Machine-learning estimates for possibly hypothetical materials.

ML-r2SCAN+U predicts that MgFeCrO4(101) surface [Imma] has an estimated gap at face of 0.7 eV.

ML-r2SCAN+rVV10 gives K7Li6Al7Te16S(110) surface [I4/mcm] an estimated gap at face of 2.2 eV.

ML-r2SCAN+U predicts that Y11AlW12O48(001) surface [Cm] has an estimated gap at face of 1.1 eV.

ML-r2SCAN+rVV10 gives CaSiTe(10-11) surface [P63/mmc] an estimated gap at face of 0.5 eV.

ML-DFT-r2SCAN gives K3Li(SO4)2(11-20) surface [P-3m1] an estimated gap at face of 5.6 eV.

ML-DFT-r2SCAN gives the (110) facet of Cu2P2O7 (copper pyrophosphate) [Fdd2] an estimated gap at face of 1.1 eV.

ML-r2SCAN+rVV10 gives Rb3Tl4Ga11Te24(20-1) surface [C2] an estimated gap at face of 0.9 eV.

ML-DFT-r2SCAN predicts that N2MoO8(201) surface [C2/m] has an estimated gap at face of 2.7 eV.

ML-DFT-r2SCAN predicts that LuInO3(001) surface [Pnma] has an estimated gap at face of 2.3 eV.

ML-r2SCAN+rVV10 gives Mn2TeSe(11-20) surface [R3m] an estimated gap at face of 1.2 eV.

ML-DFT-r2SCAN gives Pr2Hf2O7(100) surface [Cmc21] (remark: 4f levels left out) an estimated gap at face of 3.8 eV.

ML-DFT-r2SCAN gives the (010) surface of CuAu2Cl8 [P21/c] an estimated gap at face of 0.8 eV.

ML-DFT-r2SCAN predicts that the (100) surface of RbNbO3 [C2/m] has an estimated gap at face of 3.6 eV.

ML-DFT-r2SCAN predicts that the (010) surface of Sn2OIF [Ccc2] has an estimated gap at face of 2.1 eV.

ML-r2SCAN+rVV10 predicts that CaP2O4(40-1) surface [C2] has an estimated gap at face of 3.8 eV.

ML-r2SCAN+rVV10 gives Mg2CuS3(010) surface [Cc] an estimated gap at face of 0.7 eV.